Approximate values: calculated results with some random noise added.

The predicted lowest total energy found for defects 3.47 Å apart minus that of the nearest pair in the -2 charge state for the carbon–boron complex (C_N–B_Si) in sinoite (Si2N2O) (remark: B_Si–C_N can rearrange into a lower defect), using approximate r2SCAN meta-GGA, is about -0.19 eV.
Approximate r2SCAN meta-GGA predicts the lowest total energy found for defects 3.15 Å apart minus that of the nearest pair in the -2 charge state for the scandium–boron complex (Sc_Si–B_C) in 4H-SiC (remark: B_C–Sc_Si can rearrange into a lower defect) to be -1.21 eV.
If you need the lowest total energy found for defects 3.96 Å apart minus that of the nearest pair in the +1 charge state for Re on W's site next to a vacancy of S in 2H-WS2 (P63/mmc), approximate r2SCAN meta-GGA gives 0.28 eV.
For the vacancy–germanium complex (V_O–Ge_Zr) in monoclinic ZrO2 (P2_1/c, no. 14), we find the approximate r2SCAN meta-GGA lowest total energy found for defects 4.81 Å apart minus that of the nearest pair in the +2 charge state to be about 0.85 eV.
